Wherever a method is named below, the value is a machine-learned estimate of what it would give, not a calculation or measurement. Some random noise has been added.

ML-estimated r2SCAN+rVV10 puts the work of adhesion (energy per area to part the interface into relaxed surfaces, leaving the impurity where the energy is lower) for the Al(111)/MgB-ended aluminium diboride-type MgB2(10-14) boundary decorated with H at an areal density of 10.7 nm^-2 (remark: this method has passed no lab check, and failed one on pairs that react) at about 1.17 J/m2.
At the ML-estimated HSE06 level, the interstitial trapping energy (energy before capture minus energy after, neutral charge states throughout) for a dopant-vacancy complex of composition BV in silicon with the O interstitial attached is 2.4 eV.
With ML-estimated HSE06, the complex binding energy (sum of the two neutral formation energies minus that of the neutral pair) for a defect pair in CaF2 with Ag at an interstitial site next to the N_F substitutional defect is 5.2 eV.
Property: relaxed separation energy per unit area; system: lithium niobate-type LiTaO3(11-20) covered first with H at 1/2 monolayer coverage and then with TiN(001) (remark: not checked against measurements); ML-estimated r2SCAN value: about 0.3 J/m².
